Estimates, from a fitted model

# ML-estimated refractive index; ML-estimated static permittivity; ML-estimated band gap [electron volts]
BaCu2O3 (Cmmm), 2.5 12 1.16
Zn2TiK2GeO7, 1.8 11 3.99
Rb0.25K0.75CdCl3, 1.7 9 4.90
NdSbF8, 1.4 6.1 6.07
CuScSiO5H, 1.8 9 3.41
RbCs2GeF6, 1.4 7.0 6.74
COSe, 1.7 3.1 4.97
BrOF3, 1.6 5.1 4.43
LaK3Br6, 1.7 6.4 5.19
KAlC4O4, 1.6 4.6 4.09
Ag0.7K0.3MgF3, 1.5 7.8 5.54
CuSm2Ge4O12, 1.8 10 3.39
KLiSeO4, 1.5 5.9 5.35
ZnN2H6I2, 1.8 5.8 4.17
Cd4TeO7, 2.1 13 2.73
Al2Ge6Be3O18, 1.7 6.3 6.54
sodium tetrachloroberyllate, 1.5 5.5 7.54
InScO3, 2.0 14 4.06
Eu2S3, 2.8 16 1.69
Ga2Ba3Ge3O12, 1.8 10 4.66
rubidium lead fluoride, 1.6 20 4.65
Fe5La3O12, 2.2 21 2.02
Al1.6Ga0.4O3, 1.8 10 7.46
CoMg2SrGeAs4, 3.6 18 0.92
N2F8TeCl6, 1.6 4.2 3.39
K2H2SO5, 1.5 5.8 7.22
Bi3La2Na3O9, 2.2 27 2.84
BeGeSb2, 4.0 14 0.70
Al0.63Ga0.37N, 2.2 9 4.81
KLiO3Zn2, 1.8 10 3.50
BaHfGe3O9, 1.7 9 5.16
Si3Bi0.7N3.3, 2.5 12 2.73